These calculated values have been blurred a little, so none is exact

{"compound": "c-In2O3", "system": "complex of the In monovacancy and the Zn-on-In substitution at nearest-neighbour separation", "method": "approximate HSE06", "remark": "Zn_In–v_In(-4) may not be converged", "transition level above valence band (-1/-4) [eV]": 2.62}